Q: What does ML-DFT (r2SCAN) give for the largely disordered Zr$_3$Cr/a-Al$_2$O$_3$ interface, with 4.5 interfacial O atoms per nm² (remark: a learned potential made the glass; this method failed a lab check)?
A: The eWF is 3.56 eV.

Task: estimate the ML-DFT (r2SCAN) result for Cs$_5$K$_{10}$Ag$_9$S$_{12}$ (space group P4$_2$/nnm, #134).
Answer: r2SCAN electronic dielectric constant 3.83

Q: What does ML-DFT (r2SCAN) give for amorphous Al$_{0.49}$Si$_{0.24}$Ta$_{0.21}$Ti$_{0.06}$O$_x$ (remark: a learned potential made the glass)?
A: The predicted band gap E$_g$ including band-tail states is 3.43 eV.

Q: What does ML-DFT (r2SCAN) give for V$_3$Mo$_2$Mg$_6$(131) surface (space group Cmmm, #65)?
A: The surface energy σ is 1.34 J/m^2.

Task: estimate the ML-DFT (r2SCAN) result for RbMgF$_3$ (space group P6$_3$/mmc, #194) (temperature: 300).
Answer: isotopically pure average lattice thermal conductivity at room temperature (r2SCAN, BTE) 4.7 W/mK

Q: What does ML-r²SCAN with HSE06's shift give for amorphous gallium tin oxynitride (Ga$_{0.91}$Sn$_{0.09}$O$_{1.41}$N$_{0.09}$) (remark: a learned potential made the glass; this method failed a lab check)?
A: The predicted optical band gap E$_g$ from the Tauc plot is 3.05 eV.

Task: estimate the ML-r²SCAN+rVV10 result for GdI$_2$Br (space group C2/m, #12).
Answer: hole effective mass m$_h$* 1.29 m_e

Task: estimate the ML-r²SCAN with HSE06's shift result for amorphous S$_{0.47}$Te$_{0.47}$Ge$_{0.04}$Si$_{0.02}$ (remark: a learned potential made the glass; this method failed a lab check).
Answer: predicted optical band gap E$_g$ from the Tauc plot 0.77 eV

Q: What does ML-r²SCAN+rVV10 give for C$_4$H$_6$NiO$_6$ (space group P2$_1$/c, #14) (remark: without LO-TO splitting)?
A: The highest phonon wavenumber at q = 0 (without LO–TO splitting) is 3260 1/cm.

Q: What does ML-RPBE give for SrNi$_2$Ge$_2$(112) surface (space group I4/mmm, #139)?
A: The CH$_3$ adsorption energy (RPBE) is 0.84 eV.

Q: What does ML-r²SCAN+rVV10 with HSE06 band edges give for 1T-TaSe$_2$/TiS$_3$ monolayer (remark: this method failed a lab check)?
A: The E$_c$ − E$_F$ at the interface is 0.45 eV.

Task: estimate the ML-DFT (r2SCAN) result for Sc$_3$AgPd$_2$ (space group P4/mmm, #123).
Answer: ΔH$_f$ -0.68 eV atom⁻¹

Q: What does ML-r²SCAN+U give for SrBaMnGaCeO$_5$(PO$_4$) (space group C2/m, #12)?
A: The modulus of rigidity is 47.3 GPa.

Task: estimate the ML-r²SCAN with HSE06 band edges result for a vacancy on the tantalum sublattice in YGeTaO$_6$ (space group P312, #149) (at the chemical potential limit most favorable to the defect) (remark: further charges may be stable).
Answer: midgap formation energy 6.86 eV

Task: estimate the ML-r²SCAN+rVV10 result for Ti4Bi3As (space group I-42m).
Answer: predicted band gap E$_g$ 0.00 eV

Task: estimate the ML-DFT (r2SCAN) result for GdY$_3$O$_6$(131) surface (space group C2, #5) (from the bulk band edges).
Answer: ionization energy 5.53 eV

Task: estimate the ML-r²SCAN with HSE06 band edges result for a film of TiPdGe on c-BN (110) (remark: this method failed a lab check).
Answer: E$_c$ − E$_F$ at the interface 3.09 eV

Task: estimate the ML-DFT (r2SCAN) result for Fe$_4$CoB$_2$As(001) surface (space group Immm, #71).
Answer: surface energy σ 1.18 J/m^2

Task: estimate the ML-r²SCAN+rVV10 result for BaHf$_2$Sn$_2$P$_2$ (space group P4mm, #99).
Answer: predicted band gap E$_g$ 0.00 eV

Q: What does ML-r²SCAN and r²SCAN+rVV10 give for K$_2$SiP$_2$ (space group Ibam, #72)?
A: The electronic contribution to the dielectric constant is 5.14.

Q: What does ML-r²SCAN+rVV10 give for K2MgGeSe4 (space group I-42m)?
A: The hole effective mass m$_h$* is 1.25 m_e.

Task: estimate the ML-r²SCAN+rVV10 with HSE06 band edges result for Pm-3m Ni3Ge(110) on I4/mmm Rb2CaH4(001) (remark: this method failed a lab check).
Answer: E$_c$ − E$_F$ at the interface 0.94 eV

Q: What does ML-DFT (r2SCAN) give for ZnPtO$_3$ (space group Pnma, #62)?
A: The CBM effective mass is 1.56 m_e.

Q: What does an ML model of a dielectric-dependent hybrid + spin-orbit coupling give for NaTaO3/CaSnO3 on NdGaO3(001) (remark: this method failed a lab check)?
A: The band offset VBM(NaTaO$_3$) − VBM(CaSnO$_3$) is 0.36 eV.